Properties predicted by machine learning for real and hypothetical materials:

When melilite-type Sr2ZnSi2O7 is calculated with ML-r2SCAN0, the static permittivity is 8. When ZnMnO2 in #33 is calculated with ML-r2SCAN and HSE06, the static permittivity is 8. When LaSb2O4I in #123 is calculated with ML-DFT (r2SCAN), the static permittivity is 43. When Cs2SiF6 in C2/c is calculated with ML-DFT (r2SCAN), the static permittivity is 5.8. We ran ML-DFT (r2SCAN) on NaTeAsSe in I-4 and found that its static permittivity is 18. We ran ML-r2SCAN+U and HSE06 on Mn3InF9 in #2 and found that its static permittivity is 8. When Rb4MoO2N2 in P-1 is calculated with ML-DFT (r2SCAN), the static permittivity is 8. We ran ML-r2SCAN and r2SCAN+rVV10 on K2AgSb in #63 and found that its static permittivity is 10. When FrCuF5 in Immm is calculated with ML-PBEsol+U, the static permittivity is 13. When Ag2HfSiO5 in #63 is calculated with ML-r2SCAN and HSE06, the static permittivity is 16. When LaLuW3O12 in #8 is calculated with ML-r2SCAN+U and HSE06, the static permittivity is 9. We ran ML-DFT (r2SCAN) on Pr2Ta2O7Cl2 in #12 and found that its static permittivity is 24. When TlSbH2F8 in Fdd2 is calculated with ML-r2SCAN and r2SCAN+rVV10, the static permittivity is 8. When HfSeS in #156 is calculated with ML-r2SCAN and r2SCAN+rVV10, the static permittivity is 28. When Mg2ScAlGa2Si2N8 in #1 is calculated with ML-r2SCAN and r2SCAN+rVV10, the static permittivity is 9. When CoSe2SiO4 in #8 is calculated with ML-r2SCAN+U and HSE06, the static permittivity is 8.